Estimates from a network trained on simulations for materials that may not exist (not calculations).

crystal & functional & remark & density [g/cm³] \\
\hline
amorphous La85Ta15 oxide & ML-r2SCAN+rVV10 & a learned potential made the glass & 6.61 \\
amorphous Fe₆₁Ta₂₀P₁₄In₅ alloy & ML-r2SCAN & a learned potential made the glass & 9.92 \\
a-HfO₂-Al₂O₃-MgO-ZrO₂ (molar ratio 57.8:15.6:18.5:8.1) & ML-r2SCAN+rVV10 & a learned potential made the glass & 7.02 \\
amorphous Sr52Si34Ca14 oxide & ML-r2SCAN+rVV10 & a learned potential made the glass & 3.77 \\
a-HfO₂-Sc₂O₃-Ta₂O₅-TiO₂ (molar ratio 78.4:11.7:5.3:4.7) & ML-r2SCAN+rVV10 & a learned potential made the glass & 8.22 \\
a-B₅₃P₂₈Nb₁₅W₄ & ML-r2SCAN & a learned potential made the glass & 5.63 \\
a-B₂O₃-SiO₂ (molar ratio 40.8:59.2) & ML-r2SCAN+rVV10 & a learned potential made the glass & 2.05 \\
a-HfO₂-Ta₂O₅-ZrO₂ (molar ratio 83.9:7.5:8.6) & ML-r2SCAN+rVV10 & a learned potential made the glass & 9.01 \\
amorphous Cu31Y69 & ML-r2SCAN & a learned potential made the glass & 5.17 \\
a-Ge₄₅Sb₃₅S₂₀ & ML-r2SCAN+rVV10 & a learned potential made the glass & 5.10 \\
a-Te₈₀Sb₁₁Se₅As₄ & ML-r2SCAN+rVV10 & a learned potential made the glass & 5.74 \\
a-Se₅₂Sb₂₆Ge₁₅In₇ & ML-r2SCAN+rVV10 & a learned potential made the glass & 5.21 \\
amorphous Al30In28Zr22Zn20 oxide & ML-r2SCAN+rVV10 & a learned potential made the glass & 5.24 \\
a-Nb₂O₅-HfO₂-Ta₂O₅ (molar ratio 46.9:46.2:6.9) & ML-r2SCAN+rVV10 & a learned potential made the glass & 5.81 \\
amorphous W83Al13Ta4 & ML-r2SCAN & a learned potential made the glass & 16.41 \\
amorphous Ni₇₇W₁₅Ti₈ alloy & ML-r2SCAN & a learned potential made the glass & 10.86 \\